VNbCaO6 (space group P3)
functional: ML-DFT-r2SCAN
valence-band separation Ev1 − Ev2: 0.016 eV